Surrogate-model predictions

1. monoclinic hafnium(IV) oxide (P21/c, No. 14), beryllium–scandium complex (Be_Hf–Sc_Hf): surrogate hybrid DFT (HSE06) complex binding energy (Be_Hf^{•} + Sc_Hf^{×} -> (Be_Hf-Sc_Hf)^{•}, isolated defects minus complex) 1.01 eV
2. monoclinic indium gallium zinc oxide (InGaZnO4) (P2/m, No. 10), titanium–vacancy complex (Ti_In–V_Zn), an ordered alloy: ML-predicted hybrid DFT (HSE06) complex binding energy (EF at the VBM, isolated defects minus complex) -0.24 eV
3. theta-aluminum(III) oxide (C2/m, No. 12), hafnium–chromium complex (Hf_Al–Cr_i): estimated hybrid DFT (HSE06) complex binding energy (Hf_Al^{•} + Cr_i^{•} -> (Hf_Al-Cr_i)^{••}, isolated defects minus complex) -0.37 eV
4. 4H-SiC (P63mc), Ti on Si's site next to vanadium (V, which isn't a vacancy) on Si's site: ML-hybrid DFT (HSE06) complex binding energy (EF at midgap, isolated defects minus complex) 0.21 eV